Learned estimates of DFT results for possibly hypothetical materials (not calculations):

| crystal | symmetry | case | functional | remark | result |
|---|---|---|---|---|---|
| monoclinic Ba₃N₂₈Nd₂Si₁₆Zr₂ | Cm, no. 8 | - | ML-DFT-r2SCAN | - | G 110 GPa |
| orthorhombic Ga₂HfS₆Zn | Cmc2₁, no. 36 | at 300 kelvin | ML-r²SCAN+rVV10 | - | isotopically pure κph 5 W/(m K) |
| GaAs0.25P0.75/In0.25Al0.75P on InP(001) | - | - | ML-HSE06 + spin-orbit coupling | this method failed a lab check | valence band offset of the first layer with respect to the second layer 0.6 eV |
| K(110) on Ga2O3(100) (β-gallia structure) | - | - | ML-r²SCAN+rVV10 with HSE06 band edges | - | n-type Schottky barrier height -0.3 eV |
| orthorhombic CaRb₇SbTe₃ (001) | Immm, no. 71 | - | ML-DFT-r2SCAN | - | surface energy 0.2 J/m^2 |
| CdZnTe₂ (001) contacted by ZrIr₃ | - | - | ML-DFT-r2SCAN | - | interfacial energy 0.9 J/m^2 |
| GaN (0001) contacted by ScPt₃ | - | - | ML-r²SCAN with HSE06 band edges | this method failed a lab check | n-type Schottky barrier height 1.5 eV |
| HgSe | P3221 | Li on Hg's site, in the growth that favours it most | ML-r²SCAN+rVV10 with HSE06 band edges | further charges may be stable | formation energy with the Fermi level at midgap 0.3 eV |
| CoFeP metallic glass (atomic ratio Co:Fe:P = 68:11:21) | - | - | ML-DFT-r2SCAN | a learned potential made the glass | volumetric mass density 8.0 g/cc |
| Ga2TiO5 | Aea2 | (100) surface | ML-DFT-r2SCAN | - | ionisation energy 7.1 eV |
| triclinic AsBa₂Cs₃O₁₂W₂ | P-1, no. 2 | - | ML-r²SCAN0 | - | heat of formation -2.5 eV per atom |
| tetragonal Al₃Co₃Mg₂O₁₂Zn | P4₁22, no. 91 | - | ML-DFT-r2SCAN | - | incompressibility 214 GPa |